ML estimates for materials that may not exist (not first-principles results):

an ML model of a learned potential run on amorphous La58Si28Mg14 oxynitride with 39% N finished: density ρ = 5.21 g/cc
ML-HSE06 + SOC run on GaAs/Al₀.₃₇₅Ga₀.₆₂₅As₀.₈₁₂₅Sb₀.₁₈₇₅ heterostructure, pseudomorphic on InAs(001) (remark: this method failed a lab check) finished: conduction band discontinuity ΔE_c (positive if higher in the second layer) = 0.42 eV
ML-DFT-r2SCAN run on amorphous Fe₄₅Zr₁₉P₃₆ alloy (remark: a learned potential made the glass) finished: ΔE_f = -0.52 eV/atom
ML-DFT-HSE06 run on monoclinic Cs₄BaV₄Cd₃Se₁₆ in P2, monoclinic finished: predicted band gap = 1.83 eV
ML-r²SCAN+rVV10 run on amorphous 34.2Al₂O₃·33.6SrO·32.2ZrO₂ (remark: a learned potential made the glass) finished: Young's modulus E = 99 GPa
ML-DFT-r2SCAN run on NbVNi4 in C2/m, (20-1) surface finished: surface energy σ = 2.62 J/m2
an ML model of the study of a defect (r²SCAN+rVV10, against HSE06's band edges) run on rhombohedral AlS in R3m, rhombohedral, Hᵢ center (remark: further charges may be stable) finished: E_f(defect) at E_F = (E_V + E_C)/2 for the most favorable chemical potentials = 1.53 eV
ML-r²SCAN+rVV10 run on KBeAlTe3 in Cmcm finished: hole effective mass = 0.48 m0
ML-DFT-r2SCAN run on trigonal Sc₂PdRh₃ in P3̄1m, trigonal finished: predicted band gap = 0.00 eV
ML-r²SCAN+rVV10 with HSE06 band edges run on interface between V(110) and KBr(110) finished: n-type SBH = 1.06 eV
ML-HSE06 + SOC run on In₀.₂₅Ga₀.₇₅P₀.₃₁₂₅Sb₀.₆₈₇₅/In₀.₈₇₅Al₀.₁₂₅As₀.₈₁₂₅Sb₀.₁₈₇₅ heterostructure, pseudomorphic on GaSb(001) (remark: this method failed a lab check) finished: conduction band discontinuity ΔE_c (positive if higher in the second layer) = -0.42 eV
ML-DFT-HSE06 run on orthorhombic Rb₂PtSe₂ in Immm, orthorhombic finished: high-frequency relative permittivity = 5.13